Predictions of a model fitted to DFT for materials that may not exist (not first-principles results):

Calculations on the (20-1) surface of Sc2Ge2O7 [C2/m] with ML-r2SCAN yield an E_vac − E_VBM of 7.64 eV. Calculations on a (110) slab of As2GeSr [I-42d] with ML-r²SCAN+rVV10 yield an E_vac − E_VBM of 4.02 eV. With ML-r2SCAN, we obtain for a (010) slab of O3RhTb [Cmc21] (remark: 4f levels left out) an E_vac − E_VBM of 5.19 eV. With ML-r2SCAN, we obtain for a (110) slab of pyrochlore Cd2O7Sb2 an E_vac − E_VBM of 6.19 eV. Calculations on a (100) slab of AgAs4GaSi2 [I-4] with ML-r²SCAN+rVV10 yield an E_vac − E_VBM of 5.05 eV. Calculations on a (100) slab of BaF6Ru [Fm-3m] with ML-r²SCAN+U+rVV10 yield an E_vac − E_VBM of 6.56 eV. With ML-r²SCAN+rVV10, we obtain for a (110) slab of CdHgIP [Pmma] an E_vac − E_VBM of 5.76 eV. Calculations on a (010) slab of BiHf2O6Tl [Pc] with ML-r2SCAN yield an E_vac − E_VBM of 5.69 eV. Calculations on a (0001) slab of F6LiMoSr [P312] with ML-r²SCAN+U yield an E_vac − E_VBM of 4.85 eV. Calculations on a (010) slab of MgO4W [P2/c] with ML-r²SCAN+U+rVV10 yield an E_vac − E_VBM of 7.35 eV. Calculations on a (20-25) slab of Al8F48NaRb2Sc7 [R-3m] with ML-r2SCAN yield an E_vac − E_VBM of 9.21 eV. Calculations on the (110) surface of C3H7NO2 [P212121] with ML-r²SCAN+rVV10 yield an E_vac − E_VBM of 6.04 eV. Calculations on the (10-1) surface of V2SiTe4 [P21/c] with ML-r²SCAN+rVV10 yield an E_vac − E_VBM of 4.65 eV. Calculations on a (01-12) slab of NiO2Sr [P3121] with ML-PBEsol yield an E_vac − E_VBM of 3.71 eV. Calculations on a (110) slab of C19H20O [Cmc21] with ML-r2SCAN yield an E_vac − E_VBM of 5.21 eV. With ML-r2SCAN, we obtain for a (110) slab of O6Sc2W [C2/c] an E_vac − E_VBM of 7.65 eV. With ML-r²SCAN+rVV10, we obtain for a (20-1) slab of AlBe2N7Ta2Ti [C2/c] an E_vac − E_VBM of 5.55 eV. Calculations on a (100) slab of CoO6Sr2Ta [Fm-3m] with ML-r2SCAN yield an E_vac − E_VBM of 4.07 eV. Calculations on a (001) slab of NaO3PdPr [C2/m] with ML-r2SCAN (remark: 4f levels left out) yield an E_vac − E_VBM of 3.53 eV. With ML-r2SCAN, we obtain for a (100) slab of Ga2S4Sr [I-4] an E_vac − E_VBM of 6.39 eV. Calculations on a (101) slab of O6Pb2Pd [Pnnm] with ML-r2SCAN yield an E_vac − E_VBM of 6.92 eV. With ML-r2SCAN, we obtain for the (210) surface of GaAlB2As4 [I-4] an E_vac − E_VBM of 5.24 eV. Calculations on the (0001) surface of ZrOSe [R-3m] with ML-r²SCAN+rVV10 yield an E_vac − E_VBM of 6.41 eV. With ML-r2SCAN, we obtain for a (100) slab of HgNa2Se4Si [I-4] an E_vac − E_VBM of 5.86 eV.